| Compound | Space group | Case | Theory | Result |
|---|---|---|---|---|
| SmInO3 | Pnma, #62 | at a temperature of 300 K | ML-r2SCAN | isotopically pure lattice thermal conductivity 3.0 W/(m K) |
| PbTiO3 | Amm2 | - | ML-r2SCAN | mean lattice thermal conductivity with one isotope of each element at 300 K by the Boltzmann equation in r2SCAN 4 W/(m K) |
| Cs4MgTi2CdTe8 | C2/c | at 300 K | ML-r2SCAN | isotopically pure lattice thermal conductivity 0.26 W/(m K) |
| AgMg2InS4 | Cm, #8 | - | ML-r²SCAN+rVV10 | mean lattice thermal conductivity with one isotope of each element at 300 K by the Boltzmann equation in r2SCAN 1.7 W/(m K) |